ML estimates for known or invented materials (not calculations):

We ran ML-r2SCAN on Ca2Cu4Si3As (P4mm) and found that its solar-weighted absorptance of an optically thick sample is 48.2 %. When rhombohedral BaInTa₂ (#160) is calculated with ML-r2SCAN, the solar-weighted absorptance of an optically thick sample is 47.8 %. We ran ML-r2SCAN on tetragonal HfPtAu (#123) and found that its solar-weighted absorptance of an optically thick sample is 55.5 %. When tetragonal BaCa₂MgRh (#123) is calculated with ML-r2SCAN, the solar-weighted absorptance of an optically thick sample is 47.4 %. When triclinic SrNi₃ (#2) is calculated with ML-r2SCAN, the solar-weighted absorptance of an optically thick sample is 41.5 %. When NbTeS (R3m) is calculated with ML-r2SCAN+rVV10, the solar-weighted absorptance of an optically thick sample is 64.1 %. When orthorhombic Ti₂ZnPt₂Pb (#62) is calculated with ML-r2SCAN, the solar-weighted absorptance of an optically thick sample is 43.2 %. When Sr10InAg8N (P4/mmm) is calculated with ML-r2SCAN, the solar-weighted absorptance of an optically thick sample is 43.6 %.